None of the values below was calculated or measured; each is a machine-learned estimate of what the named method would yield. Some random noise has been added.

The surrogate r2SCAN+rVV10 functional places the relaxed work of separation (impurity left on the energetically preferred surface) for the Ga(010)/MgF2(100) (rutile structure) interface with 7.1 atoms/nm² of Mg (remark: this method failed a lab check: a work of adhesion's change between two substrates) at 1.08 J/m2.
Checked the surrogate HSE06 pair binding strength (energy by which the neutral pair lies below its separate neutral constituents) for a complex of Co at an interstitial site and substitutional Cl on the Si site at nearest-neighbour separation in silicon and got 1.9 eV.
Modelling the Sc_Hf substitutional defect immediately neighbouring an extra Fe atom between lattice sites in hafnon, HfSiO4 with surrogate HSE06, one finds that the association energy (energy released on pairing, with all species neutral) is about 6.1 eV.
The surrogate r2SCAN data give the work of separation for the Mo(110)-on-La2SiO5(-101) (X1 oxyorthosilicate structure) interface carrying 9.0 Ti atoms per square nanometre (remark: not checked against measurements) as 1.44 J/m².
According to surrogate HSE06, the pairing energy (isolated neutral defects minus neutral pair, positive if bound) for H substituting for P and Te at a site normally held by P on neighbouring sites in zinc-blende GaP equals 1.89 eV.
The interfacial dopant segregation energy obtained with surrogate r2SCAN for interstitial B placed at the Al-on-Si(110) interface (remark: an idealized interface) is -3.1 eV.
Note on one Hf atom in an interstitial position located at the Si(111)/Rh2Sn boundary (remark: an idealized interface): segregation energy (negative when the best interface site is more stable than a site inside the semiconductor) with surrogate r2SCAN is -2.6 eV.
With surrogate r2SCAN+rVV10, the work of separation (relaxed separated slabs minus the joined interface, per unit area, with the impurity on its preferred side) for the Cu(001)-on-corundum-type Al2O3(11-20) interface carrying 4.2e14 atoms/cm² of F (remark: this method failed a lab check: a work of adhesion's change between two substrates) is 2.08 J/m2.
Evaluating the pair binding energy (energy of the isolated neutral defects minus that of the neutral pair) for rock-salt MgO containing substitutional Ga on the Mg site and one Na atom in an interstitial position as nearest neighbours with surrogate HSE06 gives 1.3 eV.
The surrogate r2SCAN functional places the segregation energy (best interface site versus semiconductor bulk, negative values favour pile-up) for the Li_i defect at the interface of Si(001) with an overlayer of amorphous Sn0.6Zn0.4O1.6 (remark: an idealized interface; a learned potential made the glass) at -2.5 eV.
Entry for the Y3Ge5/Si(111) interface with As at a site normally held by Si (remark: an idealized interface): surrogate r2SCAN energy of segregation (dopant at the optimal interface site minus dopant in the semiconductor) = -0.6 eV.
As for a complex of Mg on the Ga sublattice and a single In vacancy at nearest-neighbour separation in InGaAs2, the defect binding energy (pair and separate parts all uncharged, positive means bound) with surrogate HSE06 comes out at 0.4 eV.
Surrogate r2SCAN | TiN(001) bonded to C-ended W2C(110) (ζ-Fe2N structure) with C at a coverage of 0.56 ML in between (remark: not checked against measurements) | separation energy per unit area (after relaxation, impurity kept on the side that minimizes the energy) | 0.05 J/m²
For reference, the surrogate r2SCAN bulk-to-interface segregation energy for substitutional Sn at the buried interface of TiPt3-covered Si(110) (remark: an idealized interface) is about 0.0 eV.
Entry for the Ni(001)/SrO-ended SrTiO3(001) (cubic perovskite structure) interface after the addition of S impurities at 1.1e15 cm⁻² (remark: this method failed a lab check: a work of adhesion's change between two substrates): surrogate r2SCAN+rVV10 relaxed interfacial work of separation = 0.8 J/m².
If you need the pairwise binding energy for a complex of the Cl interstitial and Pd at an interstitial site at nearest-neighbour separation in La2O3 (P-3m1) (remark: all defects neutral), surrogate HSE06 gives 4.7 eV.
The surrogate r2SCAN segregation energy (dopant energy at the best interface site minus that inside the semiconductor) for a single Al interstitial at the boundary between Si(110) and a film of Re (remark: an idealized interface) is -2.49 eV.
